Surrogate-model predictions

Zr(0001) on YSi(010) (CrB structure) / estimated r2SCAN+rVV10 (remark: this method has passed no lab check, and failed one on pairs that react) / interfacial work of separation: 2.39 J/m^2